A fitted model's guesses for known or invented materials

Crystal	Theory	Remark	Valence band step from the second layer to the first layer [eV]
Ge/Hg0.3125Zn0.6875S0.0625Se0.9375 on Ge(110)	ML-HSE06 + SOC	this method failed a lab check	1.0
Si0.90625Ge0.09375/Si0.71875Ge0.28125 on Si0.6875Ge0.3125(001)	ML-HSE06 + SOC	this method failed a lab check	-0.1
Hg0.3125Mg0.6875Se0.125Te0.875/Cd0.8125Mg0.1875Te on Zn0.375Cd0.625Te(001)	ML-HSE06 + SOC	this method failed a lab check	-0.2
InAs1−xPx (x = 0.4375)/InxAl1−xAs (x = 0.75) interface, strained to GaAs (001)	ML-HSE06 + SOC	this method failed a lab check	0.0